crystal & space group & theory & reflectance at 550 nm [%] \\
\hline
GaZnAlTa5 & P63mc & ML-r²SCAN & 52.9 \\